Surrogate-model predictions

Formula, Method, Remark, Separation work [J m-2]
Fm-3m Co2FeAl(110) on R-3m NaInSe2(01-12), surrogate r2SCAN+rVV10, this method failed a lab check: work of separation, 1.48
tetragonal RuO2 (100) deposited on cubic BaS (100), surrogate r2SCAN+rVV10, this method failed a lab check: work of separation, 0.94
C2/m CuAl(11-2) on P63/mmc Zr(0001), surrogate r2SCAN+rVV10, -, 3.43
P-3m1 BaMg2P2(10-11) on F-43m SiC(100), surrogate r2SCAN+rVV10, -, 2.34
cubic VN (100) deposited on rhombohedral CaPdF6 (01-12), surrogate r2SCAN+rVV10, this method failed a lab check: work of separation, 2.82
orthorhombic Ca3SiO (100) deposited on tetragonal Si3Ge (112) [diamond structure (110)], surrogate r2SCAN+rVV10, -, 1.76
Pm-3m ScRh3(100) on I-43m Ca4Al6O13(100), surrogate r2SCAN+rVV10, this method failed a lab check: work of separation, 1.54
tetragonal Mg2NF (101) deposited on cubic AlAs (110), surrogate r2SCAN+rVV10, -, 1.42
Pm-3m NiAl(111) on I-42d CaGeN2(110), surrogate r2SCAN+rVV10, this method failed a lab check: work of separation, 2.23
hexagonal CoSn (0001) deposited on monoclinic CuNbO3 (021), surrogate r2SCAN+rVV10, this method failed a lab check: work of separation, 1.33
cubic Mo3Si (111) deposited on cubic TbN (100), surrogate r2SCAN+rVV10, this method failed a lab check: work of separation, 2.93
orthorhombic TiB (001) deposited on cubic NbN (100), surrogate r2SCAN+rVV10, -, 4.65
orthorhombic ScGe (010) deposited on rhombohedral Ni3C (01-12), surrogate r2SCAN+rVV10, -, 3.33
cubic Co2FeSi (111) deposited on orthorhombic Na2PtO2 (001), surrogate r2SCAN+rVV10, this method failed a lab check: work of separation, 1.18
cubic CoSi2 (111) deposited on orthorhombic Ti6Ge5 (011), surrogate r2SCAN+rVV10, -, 3.42
tetragonal Ni3P (110) deposited on cubic InAs (100), surrogate r2SCAN+rVV10, this method failed a lab check: work of separation, 1.51
cubic ScS (100) deposited on cubic NiAl (110), surrogate r2SCAN+rVV10, -, 1.46
cubic Ta (110) deposited on cubic CsAu (100), surrogate r2SCAN+rVV10, this method failed a lab check: work of separation, 1.56
cubic BaF2 (111) deposited on rhombohedral B (10-11), surrogate r2SCAN+rVV10, -, 1.7
hexagonal YCu5 (11-21) deposited on tetragonal TiH2 (101), surrogate r2SCAN+rVV10, -, 2.21
hexagonal Tm (10-11) deposited on cubic Sc3InN (111), surrogate r2SCAN+rVV10, -, 2.73
cubic MgPd (110) deposited on tetragonal WSi2 (110), surrogate r2SCAN+rVV10, -, 2.9
hexagonal Ti3AlC2 (0001) deposited on tetragonal CuAlSe2 (110), surrogate r2SCAN+rVV10, this method failed a lab check: work of separation, 2.66
hexagonal Ru2B3 (10-12) deposited on trigonal Sc2C (10-10), surrogate r2SCAN+rVV10, -, 3.74